{"formula": "interface of BaSnxTi1−xO3 (x = 0.25) with YLuO3 (substrate: Sr0.5Ca0.5ZrO3(001))", "xc": "an ML model of a dielectric-dependent hybrid + spin-orbit coupling", "remark": "this method failed a lab check", "barrier height for electrons going from the first layer to the second layer [eV]": 3.31}
{"formula": "NaNbO3/LaSc0.75Lu0.25O3 on PbSn0.5Ti0.5O3(001)", "xc": "an ML model of a dielectric-dependent hybrid + spin-orbit coupling", "remark": "this method failed a lab check", "barrier height for electrons going from the first layer to the second layer [eV]": 3.12}
{"formula": "interface of β-(AlxGa1−x)2O3 (x = 0.125) with β-(InxGa1−x)2O3 (x = 0.625) (substrate: β-AlGaO3(−201))", "xc": "an ML model of a dielectric-dependent hybrid + spin-orbit coupling", "remark": "this method failed a lab check", "barrier height for electrons going from the first layer to the second layer [eV]": -0.93}
{"formula": "interface of β-AlGaO3 with β-AlInxGa1−xO3 (x = 0.25) (substrate: β-Al0.5Ga1.5O3(001))", "xc": "an ML model of a dielectric-dependent hybrid + spin-orbit coupling", "remark": "this method failed a lab check", "barrier height for electrons going from the first layer to the second layer [eV]": -0.41}